Crystal  Space group  Case  Method  Remark  Result
tetragonal Al2Pd9Sb  No. 123  -  ML-DFT (r2SCAN)  -  K_0 173 GPa
CrB on α-Ga2O3(0001)  -  -  ML-r2SCAN with HSE06 band edges  this method failed a lab check  electron barrier height 0.34 eV
hexagonal LaZnGe  No. 189  Ge and Zn on each other's sites, charge: 0  ML-DFT (r2SCAN)  -  energy cost of swapping two nearby atoms 0.84 eV
monoclinic GaAl2N3  No. 9  Cu(Ga)  ML-r2SCAN with HSE06 band edges  further charges may be stable  ε(+1/0) − E_v 0.83 eV
monoclinic Ti2VO5  No. 9  -  ML-r2SCAN+U  -  K_0 193 GPa
tetragonal Na3PaO4  No. 139  -  ML-hybrid DFT (HSE06)  -  ΔH_f -2.65 eV atom⁻¹
monoclinic MnFe3F11  No. 9  -  ML-r2SCAN+U  -  shear modulus of elasticity 28.1 GPa
Ta3Co2PtAu  Cmmm  (100) surface  ML-DFT (r2SCAN)  -  WF 4.74 eV
Mg2Ir5GaB2  P4/mbm  (110) surface  ML-DFT (r2SCAN)  -  surface formation energy 2.10 J/m^2
hexagonal La2Y3In15  No. 194  (20-21) surface  ML-r2SCAN+rVV10  -  WF 3.93 eV
ZnGa2HfS6  C2/c  (11-1) surface  ML-r2SCAN+rVV10  -  surface formation energy 0.52 J/m^2
tetragonal Mg4TeSe2S  No. 115  (114) surface, from the bulk band edges  ML-hybrid DFT (HSE06)  -  ionization potential (IP) 6.15 eV
P42/mnm CoGa3(100) on Amm2 KNbO3(010)  -  -  ML-r2SCAN+rVV10  this method failed a lab check  work of separation (WoS) 1.04 J/m^2
interface of GaSb0.5As0.5 with InP0.6875As0.3125, (110) orientation, at the in-plane lattice constant of InP  -  -  ML-HSE06 + SOC  this method failed a lab check  electron barrier from the first layer into the second layer -0.26 eV
amorphous SiO2/HfO2 with an oxide layer of 75% Lu and 25% Ag  -  -  ML-DFT (r2SCAN)  a learned potential made the glass; this method failed a lab check; the HfO2 is largely crystalline  threshold voltage shift ΔV_th -0.592 V
monoclinic C13H21NO4S  No. 5  -  ML-DFT (r2SCAN)  -  high-frequency dielectric constant ε_∞ 2.47
orthorhombic CsS(011)/orthorhombic SrSi6N8(100) heterojunction  -  -  ML-r2SCAN+rVV10 with HSE06 band edges  -  hole barrier from the film into the substrate 1.43 eV
a-As12Ge32Se35Si21  -  -  ML-r2SCAN+D3  a learned potential made the glass  per-atom formation energy -0.08 eV atom⁻¹
orthorhombic Li2CaCr6N4  No. 71  (123) surface  ML-DFT (r2SCAN)  -  surface formation energy 1.36 J/m^2
monolayer SnO on NbN(100)  -  -  ML-r2SCAN+rVV10 with HSE06 band edges  this method failed a lab check  electron barrier height 1.36 eV
tetragonal TaLi  No. 123  (211) surface  ML-DFT (r2SCAN)  -  WF 3.37 eV
rhombohedral selenium (Se)  No. 166  dilute Sc solute  ML-r2SCAN+rVV10  -  solution energy relative to the elemental solute -3.52 eV
crystalline RhW on an a-HfO2 substrate, with 4.5 interfacial O atoms per nm²  -  -  ML-DFT (r2SCAN)  a learned potential made the glass; this method failed a lab check  WF_eff 4.79 eV
monolayer phosphorene on Ti2CCl2  -  -  ML-r2SCAN+rVV10  -  unrelaxed work of separation W_sep 0.26 J/m^2
NaTaO3/KTa0.25Nb0.75O3 on SrTiO3(001)  -  -  an ML model of a dielectric-dependent hybrid + SOC  this method failed a lab check  electron barrier from the first layer into the second layer -1.08 eV
hexagonal PrTiO2  No. 189  (11-21) surface  an ML model of the study of adsorption in HSE06 (starting from r2SCAN's structures)  -  adsorption energy E_ads of H at the HSE06 level -1.05 eV
interface of PbHfO3 with KTaO3, (001) orientation, at the in-plane lattice constant of BiAl0.25Sc0.75O3  -  -  an ML model of a dielectric-dependent hybrid + SOC  this method failed a lab check  hole barrier from the first layer into the second layer 1.05 eV
a-Y0.31Zr0.3Hf0.28Al0.11O1.79  -  -  ML-r2SCAN+rVV10  a learned potential made the glass  energy of formation ΔE_f -3.71 eV atom⁻¹
monoclinic ZnSbBO5  No. 15  -  ML-hybrid DFT (HSE06)  -  predicted VBM–CBM gap 4.28 eV
Ga4V2O11  P21/c  Ti on Ga's site  ML-r2SCAN with HSE06 band edges  further charges may be stable  ε(0/-1) − E_v 4.32 eV
BaAgZr2Br11  I41/a  neutral Ag vacancy, Ag-rich  ML-DFT (r2SCAN)  -  defect formation enthalpy ΔH_f 1.33 eV
Sn3Tc on amorphous HfO2  -  -  ML-DFT (r2SCAN)  a learned potential made the glass  unrelaxed work of separation 0.42 J/m^2